# Surrogate-model predictions for known or invented materials

1. hexagonal SrGaSn (P63/mmc, No. 194), (10-11) facet: ML-RPBE hydrogen adsorption energy calculated with the RPBE functional -0.20 eV
2. triclinic KZnAsO4 (P-1, No. 2), antisite potassium on the zinc sublattice: ML-r2SCAN with HSE06 band edges (remark: further charges may be stable) (0/-1) CTL above the VBM 1.88 eV
3. amorphous gallium-arsenic-tellurium-selenium (15 at.% Ga, 24 at.% As, 43 at.% Te and 18 at.% Se): ML-DFT-HSE06 (remark: a learned potential made the glass) predicted bandgap without tail states 1.51 eV
4. rhombohedral BaZr4(AsO4)6 (R-3, No. 148), vacant oxygen site: ML-r2SCAN with HSE06 band edges (remark: further charges may be stable) (0/-1) CTL above the VBM 4.86 eV
5. amorphous germanium-arsenic-selenium (6 at.% Ge, 32 at.% As and 62 at.% Se): ML-r2SCAN with HSE06's shift (remark: a learned potential made the glass; this method failed a lab check) predicted Tauc band gap 1.64 eV
6. CaSnO3/SrTiO3 heterojunction (substrate: YSc0.25In0.75O3(001)): an ML model of a dielectric-dependent hybrid+SOC (remark: this method failed a lab check) band offset VBM(CaSnO3) − VBM(SrTiO3) -1.09 eV
7. a-Zr20.7Ti6.1Y4.1Si3.1O66: ML-DFT-r2SCAN (remark: a learned potential made the glass) static dielectric constant 21.4
8. Y2Ga2Si (C2/m): ML-DFT-r2SCAN bulk elastic modulus 82 GPa
9. trigonal Sr3Ga3SbSi2O14 (P321, No. 150), strontium-site lithium: ML-DD-RSH-CAM (remark: further charges may be stable) (0/-1) CTL above the VBM 2.61 eV
10. orthorhombic LaSnSb (Cmcm, No. 63), (1 3 1) facet: ML-DFT-r2SCAN workfunction 3.68 eV
11. monoclinic TlCl5 (Cm, No. 8): ML-r2SCAN+rVV10 formation energy per atom -0.56 eV per atom
12. Mg5SeS4 (I4/mmm), N on Se's site: ML-r2SCAN with HSE06 band edges (remark: further charges may be stable) (0/-1) CTL above the VBM 0.58 eV
13. BaF2(111) on LaNbO4(22-1): ML-r2SCAN+rVV10 (remark: this method failed a lab check) work of separation W_sep 1.02 J m-2
14. gurimite (Ba3V2O8), vanadium-site molybdenum, at the chemical potential limit most favorable to the defect: ML-r2SCAN with HSE06 band edges (remark: further charges may be stable) defect formation energy with EF halfway between the VBM and CBM -1.32 eV
15. a-Al17Si14.8La5.2O63: an ML model of a learned potential mass per unit volume 3.16 g/cm³
16. Pd5Sb2 (C2/c), (310) surface: ML-RPBE workfunction 4.51 eV
17. monoclinic Ba6AuP3 (P21/m, No. 11): ML-r2SCAN+rVV10 formation energy per atom -1.03 eV per atom
18. BONH2 (Pna21): ML-r2SCANh (remark: without LO-TO splitting) top zone-centre optical mode 3495 cm⁻¹
19. monoclinic ScAl7O12 (Pc, No. 7): ML-r2SCAN and HSE06 static εr 11.6
20. HfH2(101) on Si(100): ML-r2SCAN+rVV10 (remark: this method failed a lab check) work of separation W_sep 2.22 J m-2
21. amorphous SiO2/HfO2 with an oxide layer of 75% Ca and 25% Rb: ML-DFT-r2SCAN (remark: a learned potential made the glass; this method failed a lab check; the HfO2 is largely crystalline) change in threshold voltage -1.215 V
22. monoclinic Cu3SiO4 (C2, No. 5): ML-DFT-r2SCAN electronic dielectric constant 6.60
23. orthorhombic Sc4Cl9F3 (Cmcm, No. 63): ML-r2SCAN, quasi-harmonic to first order r2SCAN-calculated average linear thermal expansivity at room temperature 19.8 10⁻⁶/K
24. hexagonal Cr2C (P63/mmc, No. 194), (10-12) facet: ML-r2SCAN+rVV10 workfunction 4.29 eV
25. monoclinic Ba7Ge2Te3 (C2/m, No. 12), (2 0 -1) facet: ML-r2SCAN+rVV10 IP 2.51 eV
26. amorphous Mg78W22 oxynitride with 33% N: ML-DFT-r2SCAN (remark: a learned potential made the glass) static dielectric constant 12.6
27. triclinic CsPr(CO3)2 (P-1, No. 2): ML-evGW0 (remark: 4f levels left out) predicted VBM–CBM gap 8.35 eV
28. Na2Rh12Sb7 (Cm), (021) surface: ML-RPBE nitrogen adsorption energy calculated with the RPBE functional 0.20 eV
29. orthorhombic Dy2ZnS4 (Pnma, No. 62), dysprosium-site magnesium: ML-r2SCAN with HSE06 band edges (remark: further charges may be stable; 4f levels left out) (0/-1) CTL above the VBM 0.42 eV
30. trigonal K3AgMn2F9 (P-3m1, No. 164): ML-DFT-HSE06 predicted VBM–CBM gap 0.00 eV
31. a-(Zr0.85Si0.15)O2: ML-DFT-r2SCAN (remark: a learned potential made the glass) static dielectric constant 20.2
32. baddeleyite-type ZrO2(111)/Al3Sc(111) interface: ML-r2SCAN+rVV10 with HSE06 band edges n-SBH 1.00 eV